Machine-learning estimates, not calculations

4H-SiC (P6_3mc), (Al(Si) + F(i)) complex
functional: surrogate HSE06
remark: shallow levels aren't counted
(0/−2) transition level above the valence band: 1.59 eV

monoclinic HfO2 (P21/c), interstitial H next to interstitial vanadium (V, which isn't a vacancy)
functional: ML-estimated HSE06
binding energy (energy released on pairing) for Fermi level at the host's own trapped hole's level: -0.48 eV

diamond cubic Si (Fd-3m), (C(i) + Si(i)) complex
functional: ML-predicted HSE06
binding energy (energy released on pairing) for neutral defects: 3.27 eV

CaF2 (Fm-3m), (Hf(Ca) + Te(F)) complex
functional: estimated HSE06
binding energy (energy released on pairing) for neutral defects: 4.99 eV

hexagonal La2O3 (P-3m1), (Cd(La) + K(La)) complex
functional: ML-estimated HSE06
binding energy (energy released on pairing) for Cd(La)^{-1} + K(La)^{0} -> (Cd(La)–K(La))^{-1}: 0.84 eV

m-ZrO2, (In(Zr) + Mn(i)) complex
functional: estimated HSE06
binding energy (energy released on pairing) for In(Zr)^{-1} + Mn(i)^{+1} -> (In(Zr)–Mn(i))^{0}: 0.53 eV

alpha-Al2O3 (R-3c), (F(O) + Re(Al)) complex
functional: ML-predicted HSE06
remark: shallow levels aren't counted
(+5/+4) transition level above the valence band: 0.31 eV

wurtzite BeO (P63mc), Mg on Be's site next to interstitial K
functional: estimated HSE06
binding energy (energy released on pairing) for Fermi level in the middle of the gap: 0.1 eV

BAs (F-43m), Ba interstitial migration, zinc-blende, charge state +2
functional: surrogate r2SCAN
migration barrier: 1.77 eV

2H-WSe2, (H(i) + N(i)) complex
functional: ML-HSE06
binding energy (energy released on pairing) for H(i)^{+1} + N(i)^{+1} -> (H(i)–N(i))^{+2}: 0.22 eV

Cu2O (Pn-3m), (N(O) + V(O)) complex
functional: estimated HSE06
remark: shallow levels aren't counted
(+1/0) donor level above the valence band: 0.2 eV

C-type Sc2O3, (Mg(Sc) + C(i)) complex
functional: ML-HSE06
binding energy (energy released on pairing) for neutral defects: 3.26 eV

ZnTe (F-43m), diffusion of the Si(Zn)-V(Zn) complex, zinc-blende, charge state 0
functional: ML-predicted r2SCAN
migration barrier: 1.86 eV

2H-MoS2 (P6_3/mmc), (Sc(Mo) + Te(S)) complex
functional: surrogate HSE06
remark: shallow levels aren't counted
(−1/−2) double acceptor level above the valence band: 0.66 eV

beta-Ga2O3 (C2/m), Cl on O's site next to Cu on Ga's site
functional: estimated HSE06
remark: shallow levels aren't counted
(0/−1) acceptor level above the valence band: 2.38 eV

wurtzite GaN (P63mc), As on N's site next to K on Ga's site
functional: estimated HSE06
remark: shallow levels aren't counted
(−1/−2) double acceptor level below the conduction band: 1.19 eV

HfSiO4 (I41/amd), Ge migration by the interstitial mechanism, zircon-type, charge +2
functional: estimated r2SCAN
migration barrier: 0.64 eV

LiTaO3 (R3c), Fe migration by the interstitial mechanism, rhombohedral, charge +1
functional: estimated r2SCAN
migration barrier: 1.25 eV

wurtzite ZnO, (Si(Zn) + Li(i)) complex
functional: ML-HSE06
binding energy (energy released on pairing) for Fermi level at the valence band maximum: -1.03 eV

wurtzite AlN, (Ca(Al) + Li(i)) complex
functional: surrogate HSE06
binding energy (energy released on pairing) for Ca(Al)^{0} + Li(i)^{+1} -> (Ca(Al)–Li(i))^{+1}: 0.46 eV

WS2 (P6_3/mmc), vanadium interstitial migration, bulk 2H, charge state +1
functional: estimated r2SCAN
migration barrier: 1.22 eV

MgO (Fm-3m), diffusion of the Ge(Mg)-V(Mg) complex, rock-salt, charge state 0
functional: ML-HSE06
migration barrier: 2.65 eV

zinc-blende GaAs, (La(Ga) + C(i)) complex
functional: ML-predicted HSE06
remark: shallow levels aren't counted
(0/−1) acceptor level above the valence band: 1.14 eV

diamond-cubic Ge (Fd-3m), complex formed by substitutional Ag and substitutional vanadium
functional: surrogate HSE06
binding energy (energy released on pairing) for Ag(Ge)^{-2} + vanadium(Ge)^{+1} -> (Ag(Ge)–vanadium(Ge))^{-1}: 1.14 eV